Approximate values from a learned model:

According to ML-hybrid DFT (HSE06), the (01-12) rhombohedral MgPtF6 surface (space group R-3, no. 148) (from the bulk band edges) has an ionization potential of 10.4 eV.
At the ML-r²SCAN+U level, the (001) orthorhombic K2NaCoO4 surface (space group Fddd, no. 70) (from the bulk band edges) shows an ionization potential of 4.1 eV.
According to ML-r²SCAN+U, the (010) triclinic Ti3Cr3CoSO13 surface (space group P-1, no. 2) (from the bulk band edges) has an ionization potential of 6.0 eV.
At the ML-r²SCAN+rVV10 level, the (11-20) trigonal LiTl2IrCl6 surface (space group P-3m1, no. 164) (from the bulk band edges) shows an ionization potential of 6.1 eV.
According to ML-DFT (r2SCAN), the (131) surface of La2O3 (space group C2/m) (from the bulk band edges) has an ionization potential of 5.2 eV.
According to ML-DFT (r2SCAN), the (120) orthorhombic TiSiO4 surface (space group Pnma, no. 62) (from the bulk band edges) has an ionization potential of 8.5 eV.
At the ML-r²SCAN+rVV10 level, the (10-12) surface of MoB2S4 (space group P63/mmc) (from the bulk band edges) shows an ionization potential of 5.6 eV.
At the ML-hybrid DFT (HSE06) level, the (10-1) surface of Mg2InSbO6 (space group P21/c) (from the bulk band edges) shows an ionization potential of 8.0 eV.
At the ML-r²SCAN+rVV10 level, the (100) monoclinic CaBi4S7 surface (space group Cm, no. 8) (from the bulk band edges) shows an ionization potential of 5.5 eV.
According to ML-r²SCAN+rVV10, the (001) surface of US2(SH)2 (space group Cmce) (from the bulk band edges) has an ionization potential of 5.9 eV.
According to ML-DFT (r2SCAN), the (101) tetragonal ZnGa2SiN4 surface (space group I-42m, no. 121) (from the bulk band edges) has an ionization potential of 6.1 eV.
At the ML-r²SCAN+U level, the (111) cubic Tb2Tc2O7 surface (space group Fd-3m, no. 227) (from the bulk band edges) (remark: 4f levels left out) shows an ionization potential of 5.3 eV.